Machine-learning estimates, not calculations

Pm-3m TbZn (110)/P6/mmm MgB2 (10-11) / ML-estimated r2SCAN+rVV10 / work of separation W_sep: 2.35 J m⁻²
P2_1/m Ir4Si5 (100)/Fm-3m SrF2 (111) / ML-estimated r2SCAN+rVV10 (remark: this method failed a lab check: work of separation) / work of separation W_sep: 0.61 J m⁻²